Machine-learning estimates, not calculations

| Compound | Functional | Work of separation (WoS) [J/m2] |
|---|---|---|
| cubic TiW(100) [bcc (100)]/trigonal TiTe2(0001) | surrogate r2SCAN+rVV10 | 2.1 |